Machine-learning estimates, not calculations

ML-estimated r²SCAN+rVV10 predicts that P21/m HfTe3(001) on Fm-3m Ag(110) has a W_sep of 1.1 J/m². ML-estimated r²SCAN+rVV10 gives a film of Pm3̄m YZn(100) on Pm3̄m SrTiO₃(100) (remark: this method failed a lab check: work of separation) a W_sep of 2.48 J/m². ML-estimated r²SCAN+rVV10 predicts that a film of P6₃/mmc Co(101̄1) on Fm3̄m TiN(100) has a W_sep of 2.5 J/m². ML-estimated r²SCAN+rVV10 predicts that a film of Fm3̄m Ag(111) on Pm3̄m TiRe(100) has a W_sep of 3.13 J/m². ML-estimated r²SCAN+rVV10 gives a film of P4/nmm TaMoN(001) on I4̄2d CuPN₂(101) (remark: this method failed a lab check: work of separation) a W_sep of 2.02 J/m². ML-estimated r²SCAN+rVV10 gives a film of Fm3̄m Cu(110) on I4₁/a CaZnF₄(001) (remark: this method failed a lab check: work of separation) a W_sep of 0.65 J/m². ML-estimated r²SCAN+rVV10 predicts that a film of Fm3̄m Ag(100) on Pnma PtGe(001) has a W_sep of 1.97 J/m². ML-estimated r²SCAN+rVV10 predicts that P63/mmc ScAl3C3(10-10) on P42/nmc ZrO2(101) has a W_sep of 1.11 J/m². ML-estimated r²SCAN+rVV10 gives Cmcm YSi(010) on P21/m ZrSe3(001) (remark: this method failed a lab check: work of separation) a W_sep of 1.8 J/m². ML-estimated r²SCAN+rVV10 predicts that a film of P6₃/mmc PdTe(101̄0) on R3m InSe(0001) (remark: this method failed a lab check: work of separation) has a W_sep of 0.23 J/m². ML-estimated r²SCAN+rVV10 gives Pm-3m NdCd(100) on Pm-3m MgAu(110) a W_sep of 1.96 J/m². ML-estimated r²SCAN+rVV10 predicts that a film of Pm3̄n Mo₃Si(100) on P3̄m1 PtTe₂(0001) has a W_sep of 2.29 J/m². ML-estimated r²SCAN+rVV10 predicts that a film of P6̄m2 MoC(101̄0) on Im3̄m Na(110) has a W_sep of 1.76 J/m². ML-estimated r²SCAN+rVV10 gives Fm-3m Pb(100) on Pm-3m SrTiO3(100) (remark: this method failed a lab check: work of separation) a W_sep of 0.57 J/m². ML-estimated r²SCAN+rVV10 predicts that a film of P2₁/c Pd₇Se₂(101̄) on P4/nmm NdSF(001) (remark: this method failed a lab check: work of separation) has a W_sep of 1.35 J/m². ML-estimated r²SCAN+rVV10 gives a film of C2/c CaAl₄O₇(100) on Pnma BaI₂(001) a W_sep of 0.83 J/m². ML-estimated r²SCAN+rVV10 gives Fm-3m TaC(100) on Fm-3m Ba2MgWO6(110) (remark: this method failed a lab check: work of separation) a W_sep of 1.01 J/m². ML-estimated r²SCAN+rVV10 predicts that Fm-3m Co(100) on Ibam Ba2ZnAs2(110) (remark: this method failed a lab check: work of separation) has a W_sep of 1.22 J/m². ML-estimated r²SCAN+rVV10 predicts that a film of Fm3̄m Ag(111) on Fd3̄m Ge(111) (remark: this method failed a lab check: work of separation) has a W_sep of 1.92 J/m². ML-estimated r²SCAN+rVV10 predicts that a film of P4₂/mnm IrO₂(110) on Pm3̄m NiAl(110) has a W_sep of 3 J/m². ML-estimated r²SCAN+rVV10 gives I41/amd YSi2(001) on C2/m As2Te3(100) (remark: this method failed a lab check: work of separation) a W_sep of 0.49 J/m². ML-estimated r²SCAN+rVV10 gives P63/mmc Be(0001) on Pmc21 InGaN2(100) [wurtzite (11-20)] (remark: this method failed a lab check: work of separation) a W_sep of 2.17 J/m². ML-estimated r²SCAN+rVV10 gives a film of P6₃/mmc Ru(101̄1) on P4/mmm TiAl(101) a W_sep of 5.66 J/m². ML-estimated r²SCAN+rVV10 predicts that a film of P6₃/mmc SrIn₂P₂(0001) on P4/nmm LaOF(001) has a W_sep of 0.84 J/m². ML-estimated r²SCAN+rVV10 predicts that Pm-3n Nb3Ge(100) on Fm-3m YB12(100) has a W_sep of 5.34 J/m². ML-estimated r²SCAN+rVV10 predicts that a film of Pm3̄m PdCu₃(110) on P6̄m2 ZrTe(101̄0) has a W_sep of 1.67 J/m². ML-estimated r²SCAN+rVV10 predicts that a film of Im3̄m K(110) on P6₃/mmc Hf(0001) has a W_sep of 0.94 J/m². ML-estimated r²SCAN+rVV10 gives a film of I4/mcm CuAl₂(101) on Cmc2₁ MoP₂(010) a W_sep of 1.76 J/m². ML-estimated r²SCAN+rVV10 gives P63mc ZnO(0001)B on Pmn21 AgCd2GaS4(110) a W_sep of 1.08 J/m². ML-estimated r²SCAN+rVV10 gives I4/mmm SrGa4(101) on Fm-3m NaBr(100) (remark: this method failed a lab check: work of separation) a W_sep of 0.48 J/m². ML-estimated r²SCAN+rVV10 predicts that a film of Fm3̄m VN(100) on P4/mbm Ta₃B₂(100) has a W_sep of 3.3 J/m². ML-estimated r²SCAN+rVV10 gives a film of P6₃/mmc Ti₂GaN(0001) on Fm3̄m KBr(100) (remark: this method failed a lab check: work of separation) a W_sep of 0.49 J/m².